Estimates, from a fitted model

# ML-estimated total thermal conductivity [W/(m K)]; ML-estimated linear thermal expansion coefficient [10⁻⁶/K]
LaAgSe2 is 0.9 14.8
CoF4 is 2.7 23.5
ZnIn1.8Ga0.2Te4 is 1.8 9.4
LiNiAsS4 is 2.2 17.3
Im-3 CeS4Sb12 is 0.8 13.7
RbFe2O3 is 4.2 15.5
BaGa2O4 is 3.7 8.8
BeP2Ge is 56 5.1
Co0.92Zn0.08Sb3Te0.004 is 5.2 10.8
Zr0.74Ti0.26CoSb is 12 8.6
Sc2GeO4 is 3.8 8.5
orthorhombic RuSe5 (Cmcm) is 4.5 18.0
MnIn2H2Se3 is 1.3 14.5
RbTbBr4 is 0.65 29.9
Mg2Ge0.71Si0.29 is 3.9 14.1
HfMgBi is 9 13.0
As0.05Ge0.95 is 9 7.9
LiNdS2 is 2.0 17.8
Sc2Zr2Se7 is 1.7 11.5
Sr0.2Bi2.8O4 is 1.0 13.9
BaTb3Zn4Sb3O5 is 1.7 14.0
tetragonal LaSbSe2S (P4/nmm) is 1.0 14.9
Lu2ZrO5 is 4.5 7.7
SrGa2SnSe6 is 0.65 11.4
KGd(TeO4)2 is 2.8 12.0
CsYF4 is 1.9 18.9
KCuPdF5 is 2.0 20.5
ordered Ga0.5Al0.5Bi is 8 5.9
P21/c Ni2H3ClO3 is 4.9 15.8
Bi2Ga3.8Al0.2O9 is 3.4 9.3
P63/mmc WS1.59Se0.41 is 57 7.4
Ca3Ga2P4 is 3.0 12.3